Surrogate-model predictions

formula; theory; remark; result
Zr (0001) bonded to zircon-type YVO4 (110); surrogate r2SCAN+rVV10; this method failed a lab check: a work of adhesion's change between two substrates; interface separation energy 2.28 J/m^2
cubic MgAg (111) on a tetragonal TiSb2 (112) substrate; surrogate r2SCAN+rVV10; -; work of separation per unit area 1.54 J/m^2
rhombohedral Ni3S2 (10-11) on an orthorhombic InGaN2 (100) [wurtzite (11-20)] substrate; surrogate r2SCAN+rVV10; this method failed a lab check: work of separation; work of separation per unit area 1.84 J/m^2
CsCl-type TmTl (111) on an orthorhombic Mo2C (010) substrate; surrogate r2SCAN+rVV10; -; work of separation per unit area 3.3 J/m^2
Pm-3m Po(100) on Pm-3m FeCo(110); surrogate r2SCAN+rVV10; -; work of separation per unit area 2.09 J/m^2
P4/mmm TaRu(110) on P63/mmc Ti2AlN(0001); surrogate r2SCAN+rVV10; -; work of separation per unit area 5.37 J/m^2
orthorhombic PtGe2 (010) on a perovskite Ti3AlC (110) substrate; surrogate r2SCAN+rVV10; -; work of separation per unit area 4 J/m^2
α-CdP2 (100) on an orthorhombic Sr2Si (001) substrate; surrogate r2SCAN+rVV10; -; work of separation per unit area 1.14 J/m^2
cubic LaRu2 (110) on a palmierite-type Sr3V2O8 (01-12) substrate; surrogate r2SCAN+rVV10; this method failed a lab check: work of separation; work of separation per unit area 1.54 J/m^2
D03 LaMg3 (100) on a rhombohedral SnSb2Te4 (0001) substrate; surrogate r2SCAN+rVV10; this method failed a lab check: work of separation; work of separation per unit area 1.92 J/m^2
cubic RbCaF3 (100) on an orthorhombic ThS2 (100) substrate; surrogate r2SCAN+rVV10; -; work of separation per unit area 0.81 J/m^2
C15 ScNi2 (100) on a cubic Cu3TaS4 (100) substrate; surrogate r2SCAN+rVV10; this method failed a lab check: work of separation; work of separation per unit area 2.07 J/m^2
hexagonal CdS (0001)A on an orthorhombic KO (111) substrate; surrogate r2SCAN+rVV10; -; work of separation per unit area 0.44 J/m^2
monoclinic ZrTe3 (001) on a rock-salt MgO (100) substrate; surrogate r2SCAN+rVV10; this method failed a lab check: work of separation; work of separation per unit area 0.42 J/m^2
trigonal CaMg2As2 (0001) on an antifluorite Mg2Si (111) substrate; surrogate r2SCAN+rVV10; -; work of separation per unit area 1.59 J/m^2
Zr (0001) bonded to B-terminated aluminium diboride-type VB2 (0001); surrogate r2SCAN+rVV10; this method has passed no lab check, and failed one on pairs that react; interface separation energy 5.92 J/m^2
hexagonal Pd2Ge (11-21) on a tetragonal MoO2 (100) substrate; surrogate r2SCAN+rVV10; -; work of separation per unit area 1.02 J/m^2
Cmcm ZrSi2(001) on Pnma LaRhO3(110); surrogate r2SCAN+rVV10; this method failed a lab check: work of separation; work of separation per unit area 2.84 J/m^2
B2 HoRh (110) on a monoclinic Ta2O5 (110) substrate; surrogate r2SCAN+rVV10; this method failed a lab check: work of separation; work of separation per unit area 2.17 J/m^2
hexagonal Nb5N6 (0001) on a rhombohedral NiCl2 (0001) substrate; surrogate r2SCAN+rVV10; this method failed a lab check: work of separation; work of separation per unit area 0.83 J/m^2
P213 PtAl(110) on Pnma Ca3AsN(100); surrogate r2SCAN+rVV10; this method failed a lab check: work of separation; work of separation per unit area 2.34 J/m^2
Fm-3m Cu(100) on P21/c ZnAs2(010); surrogate r2SCAN+rVV10; this method failed a lab check: work of separation; work of separation per unit area 1.47 J/m^2
cubic Li2S (110) on a cubic SrZrO3 (100) substrate; surrogate r2SCAN+rVV10; -; work of separation per unit area 0.93 J/m^2
L12 HfIr3 (110) on an orthorhombic BaPdS2 (010) substrate; surrogate r2SCAN+rVV10; this method failed a lab check: work of separation; work of separation per unit area 2.22 J/m^2
Im-3m Fe(100) on Pm-3m BaZrO3(110); surrogate r2SCAN+rVV10; this method failed a lab check: work of separation; work of separation per unit area 1.27 J/m^2
C2/c Ta6S(10-1) on R-3m Al4C3(0001); surrogate r2SCAN+rVV10; this method failed a lab check: work of separation; work of separation per unit area 1.76 J/m^2
monoclinic BiSe2 (100) on a rhombohedral NaInSe2 (10-14) substrate; surrogate r2SCAN+rVV10; -; work of separation per unit area 0.51 J/m^2
CaCu5-type YCo5 (10-10) on a tetragonal TiAl3 (101) substrate; surrogate r2SCAN+rVV10; -; work of separation per unit area 4.56 J/m^2
Pbcn W2C(010) on I-42m Cu2ZnGeSe4(101); surrogate r2SCAN+rVV10; this method failed a lab check: work of separation; work of separation per unit area 2.71 J/m^2
β′-TaRu (101) on a hexagonal Ti5Si3 (0001) substrate; surrogate r2SCAN+rVV10; -; work of separation per unit area 4.1 J/m^2
trigonal Co2AlSi2 (01-11) on a cubic CeO2 (111) substrate; surrogate r2SCAN+rVV10; this method failed a lab check: work of separation; work of separation per unit area 1.63 J/m^2
tetragonal Bi2O2Se (101) on an orthorhombic BaZnF4 (010) substrate; surrogate r2SCAN+rVV10; -; work of separation per unit area 0.31 J/m^2